Machine-learning estimates, not calculations

We ran ML-DFT-HSE06 on the As_O–Fᵢ pair in monoclinic HfO₂ in P2₁/c and found that its binding energy (positive if they attract) (between neutral defects) is 2.78 eV.